HfSc7C8 (Fm-3m) by ML-r²SCAN => widest phononic band gap 59 1/cm
Y₂Sc₂O₂SeS (P4mm) by ML-r²SCAN => widest phononic band gap 23 1/cm
Sr₃CuIrO₆ (C2/c) by ML-r²SCAN => widest phononic band gap 16 1/cm
Fe₂Mo₂N₃H₃F₅ (C2/c) by ML-r²SCAN => widest phononic band gap 1881 1/cm
PAuGa (Pma2) by ML-r²SCAN => widest phononic band gap 54 1/cm
Sr₃Mg₂Zn (P4/mmm) by ML-r²SCAN => widest phononic band gap 14 1/cm
AcPdNbO6 (P312) by ML-r²SCAN => widest phononic band gap 83 1/cm
NiMo3Se3 (P63/m) by ML-r²SCAN => widest phononic band gap 5 1/cm
RaCuO₂(O₂) (P-1) by ML-r²SCAN => widest phononic band gap 424 1/cm
Sr4ScTaNbInO12 (R3m) by ML-r²SCAN => widest phononic band gap 92 1/cm
SrNiMo₂O₈ (R-3) by ML-r2SCAN+U => widest phononic band gap 370 1/cm
Si2Ni3Ru3 (P-6m2) by ML-r²SCAN => widest phononic band gap 18 1/cm